| Compound | Space group | Case | Functional | Remark | Result |
|---|---|---|---|---|---|
| BeCN2 | I-4m2, tetragonal | interstitial fluorine | an ML model of the study of a defect (r²SCAN, against HSE06's band edges) | further charges may be stable | defect's formation energy in mid-gap, under the growth that favours it 2.62 eV |
| Ga2SrTe2 | R-3m, rhombohedral | - | ML-r²SCAN+rVV10 | - | energy of formation -0.84 eV per atom |
| AlCuHgTe3 | Cm, monoclinic | - | ML-HSEsol | - | estimated band gap 1.04 eV |
| BeCs2S4Sn | I-42m, tetragonal | tin on the cesium site | ML-HSE | further charges may be stable | transition level above valence band (+1/0) 1.80 eV |
| CuMn3PbPd5 (001) | C2/m, monoclinic | - | ML-r²SCAN | - | work function 4.29 eV |
| MgMoO12P3Sn | Cc, monoclinic | - | ML-r²SCAN+U | - | energy of formation -2.41 eV per atom |
| Os6Sc2SiVY2 | R3m, rhombohedral | - | ML-r²SCAN | - | energy of formation -0.44 eV per atom |
| MnNa6S4 | P63mc, hexagonal | calculated at 300 K | ML-r²SCAN | - | isotopically pure lattice thermal conductivity 1.40 W/(m K) |
| melt-quenched amorphous Al30Ba18Te52 | - | - | ML-r²SCAN | a learned potential made the glass | static dielectric constant 14.0 |
| Nb2PdZn4Zr (10-14) | R3m, rhombohedral | - | ML-r²SCAN | - | surface energy 1.93 J/m² |
| SrMg3Al | P21/m | Sr and Mg on each other's sites, charge: 0 | ML-r²SCAN | - | energy to exchange two nearby atoms 1.07 eV |
| AlBiSb2 | I-42d, tetragonal | - | ML-r²SCAN+rVV10 | without LO-TO splitting | top optical phonon 297 cm⁻¹ |
| TbSnGe | Cmcm | - | ML-r²SCAN+rVV10 | 4f levels left out | estimated band gap 0.00 eV |
| LaCu2PuO2Te2 | P4mm | - | ML-HSE | - | estimated band gap 1.77 eV |
| melt-quenched amorphous SiAlScOxNy (Si:Al:Sc = 83:11:6, O:N = 95:5) | - | - | ML-r²SCAN | a learned potential made the glass | estimated gap with tail states 4.10 eV |
| CFe6Ga2O | P4/mmm, tetragonal | - | ML-r²SCAN | - | plasma frequency 2.67 eV |
| Fm-3m Co2MnSi(110) on I-42d AgAlTe2(110), fit 3 | - | - | ML-r²SCAN+rVV10 with HSE06 band edges | this method failed a lab check | electron barrier 0.78 eV |
| AgMgPd2 | P63/mmc, hexagonal | - | ML-r²SCAN | - | shear modulus 39.2 GPa |
| Ca4TaTi | F-43m, cubic | - | ML-r²SCAN | - | bulk modulus 30.9 GPa |
| O12Pr6W | R-3, rhombohedral | - | ML-r²SCAN | - | shear modulus 61 GPa |
| Ag2K2NpS4 | C2/m, monoclinic | - | ML-r²SCAN+rVV10 | - | mean electron mass 7.2 electron masses |
| CsSb3Si27 | Cmmm, orthorhombic | cesium vacancy defect | ML-r²SCAN with HSE06 band edges | further charges may be stable | transition level above valence band (0/-1) 0.09 eV |
| Er5Si3 on SiGe(110) | - | - | ML-r²SCAN | - | interface energy 0.26 J/m² |
| CsSm2Te | R-3m, rhombohedral | - | ML-r²SCAN | - | resistivity at 300 K 96 μΩ cm |